These calculated values have been blurred a little, so none is exact

approximate HSE06 gives Ga on the Al sublattice in the first coordination shell of substitutional N on the O site in alpha-Al2O3 in R-3c a binding energy (positive if they attract) (Ga_Al(0) + N_O(+1) → Ga_Al–N_O(+1)) of -0.13 eV.
approximate HSE06 predicts that the nearest-neighbour pair of substitutional Al on the Hf site and N at a site normally held by O in HfZrO4 in Pc (an ordered alloy) has a binding energy with the Fermi level at mid-gap of -0.22 eV.
approximate r2SCAN gives Ga migration by the interstitial mechanism in Si in Fd-3m (diamond-cubic, charge +1) a migration energy (in all three dimensions) of 1 eV.
approximate HSE06 gives diffusing Sb interstitials in charge state +1 in C (diamond-cubic, unpaired electrons: 2) (remark: The final single points moved r2SCAN's barrier by +0.16 eV, so it depends on the k-points, or on which electronic state a run finds; If the spin changes on the way, to 0 unpaired electrons, the barrier in r2SCAN could be as low as 5.20 eV; If the spin changes on the way, to 0 unpaired electrons, the barrier in HSE06 could be as low as 5.27 eV) a diffusion barrier (in all three dimensions) of 6 eV.
approximate HSE06 predicts that Cl on O's site next to Na on Zn's site in wurtzite ZnO (remark: a level of Na_Zn may be missing) has a neutral complex dissociation energy of 2.81 eV.
approximate HSE06 gives the Sn_Hf-Sn_Hf complex in baddeleyite-type HfO2 a binding energy of the +1 complex of 0 eV.
approximate HSE06 gives the V_O defect immediately neighbouring a single O vacancy in bromellite (BeO) a charge transition level (+2/+1) below the conduction band minimum of 5.27 eV.
approximate HSE06 gives Be on Ga's site next to Ca on Ga's site in β-Ga2O3 (remark: the host may rearrange around Be_Ga–Ca_Ga(+1)) an equilibrium binding energy at the host's own trapped hole's level of 1.16 eV.
approximate r2SCAN predicts that mobile interstitial Ar in charge state 0 in 3C-SiC has a migration barrier (in all three dimensions) of 2.32 eV.
approximate HSE06 gives a nearest-neighbor pair of the oxygen vacancy and a Sn_Ga substitution in InGaZnO4 in P2/m (an ordered alloy) a E(+3/+1) − E_VBM of 1.46 eV.
approximate HSE06 gives La on Zr's site next to La on Zr's site in monoclinic ZrO2 (remark: the host may rearrange around La_Zr–La_Zr(+2); the host may rearrange around La_Zr–La_Zr(0)) a +2/0 charge-state transition energy above the VBM of 0.33 eV.
approximate HSE06 gives substitutional Sc on the Al site directly beside Y substituting for Al in wurtzite AlN a binding energy (positive if they attract) (Sc_Al(0) + Y_Al(0) + e⁻ → Sc_Al–Y_Al(-1)) of 0.08 eV.
approximate HSE06 predicts that C at a site normally held by S with a single W atom replacing Mo as its nearest neighbour in molybdenite (MoS2) in P63/mmc has a charge-conserving binding energy for C_S(-1) + W_Mo(0) → C_S–W_Mo(-1) of 0.42 eV.
approximate HSE06 gives a nearest-neighbor pair of substitutional cadmium on the gallium sublattice and substitutional boron on the gallium sublattice in wurtzite GaN a binding energy (positive if they attract) (Fermi level at the conduction band's bottom) of 0.09 eV.
approximate HSE06 predicts that the Si-on-B substitution and substitutional Mg on the B site on neighbouring sites in c-BN (remark: at or just beyond a band edge in HSE06) has a 0/-2 level, VBM-referenced of 6.08 eV.
approximate HSE06 gives O-site F with an adjacent O vacancy in the +3 charge state in SrTiO3 in I4/mcm (tetragonal) (remark: The guest and the vacancy have formal charges of one sign, so they may repel, and be kept together only by the definition) a migration enthalpy (in all three dimensions) of 0.37 eV.